Estimated by a model fitted to DFT

crystal	functional	remark	work of separation per unit area [J m⁻²]
Nb₃Au(110) (Pm-3n)/CsPbBr₃(110) (Pm-3m) junction	ML-estimated r2SCAN+rVV10	this method failed a lab check: work of separation	1.64
YOF(0001) (R-3m)/Te(10-10) (P3₁21) junction	ML-estimated r2SCAN+rVV10	-	0.23
Tl(10-11) (P6₃/mmc)/SrGa₄(112) (I4/mmm) junction	ML-estimated r2SCAN+rVV10	-	0.93
CuCl(100) (F-43m)/ZnAl₂Se₄(001) (I-4) junction	ML-estimated r2SCAN+rVV10	-	1.22